Estimated by a model fitted to DFT

Within ML-predicted r2SCAN+rVV10, cubic Cu3Au(100) deposited on orthorhombic hafnium digermanide (010) is found to have a work of separation of 3.51 J m⁻². Within ML-predicted r2SCAN+rVV10, orthorhombic AlGaN2(010) [wurtzite (10-10)] deposited on rhombohedral RbHoS2(10-11) is found to have a work of separation of 0.72 J m⁻². orthorhombic BaPd(010) deposited on orthorhombic tungsten diphosphide (010) was studied in ML-predicted r2SCAN+rVV10, where its work of separation equals 1.48 J m⁻². Within ML-predicted r2SCAN+rVV10, cubic rubidium selenide (110) deposited on orthorhombic chromium sulfide bromide (001) is found to have a work of separation of 0.27 J m⁻². Within ML-predicted r2SCAN+rVV10, tetragonal BaZrN2(001) deposited on tetragonal InGaP2(001) [zincblende (100)] is found to have a work of separation of 1.37 J m⁻². Pm-3m TiRu(111) on Fm-3m NbN(100) was studied in ML-predicted r2SCAN+rVV10, where its work of separation equals 3.09 J m⁻². Within ML-predicted r2SCAN+rVV10, cubic scandium arsenide (100) deposited on tetragonal tantalum borate (110) (remark: this method failed a lab check: work of separation) is found to have a work of separation of 0.74 J m⁻². tetragonal TaRu(110) deposited on rhombohedral RbLaO2(10-14) was studied in ML-predicted r2SCAN+rVV10 (remark: this method failed a lab check: work of separation), where its work of separation equals 1.36 J m⁻².